Q: What does ML-HSE06 give for a F_{Te} center in WTe₂ (P6₃/mmc, No. 194) (remark: further charges may be stable)?
A: The (+/0) charge transition level above the VBM is 0.66 eV.

Task: estimate the ML-r2SCAN+rVV10 with HSE06 band edges result for Se vacancy in Tl2Se3 (Cmc21) (remark: further charges may be stable).
Answer: (+/0) charge transition level above the VBM 0.50 eV

Task: estimate the ML-HSE06 result for interstitial Li in Sr3(PO4)2 (R-3m) (remark: further charges may be stable).
Answer: (+/0) charge transition level above the VBM 6.68 eV

Q: What does ML-r2SCAN with HSE06 band edges give for O vacancy in Lu3AlO6 (R-3) (remark: further charges may be stable)?
A: The (+/0) charge transition level above the VBM is 4.00 eV.

Task: estimate the ML-HSE06 result for a K_{Ca} center in Ca₂TiO₄ (Pnma, No. 62) (remark: further charges may be stable).
Answer: (+/0) charge transition level above the VBM 0.21 eV

Task: estimate the ML-r2SCAN+rVV10 with HSE06 band edges result for a N_{S} center in SrS₃ (Aea2, No. 41) (remark: further charges may be stable).
Answer: (+/0) charge transition level above the VBM 0.24 eV

Q: What does ML-HSE06 give for an O_{N} center in SrCa₂N₂ (R3m, No. 160) (remark: further charges may be stable)?
A: The (+/0) charge transition level above the VBM is 2.12 eV.

Q: What does ML-r2SCAN with HSE06 band edges give for a v_{Ni} center in Rb₃NiH₅ (P4/mbm, No. 127) (remark: further charges may be stable)?
A: The (+/0) charge transition level above the VBM is 1.72 eV.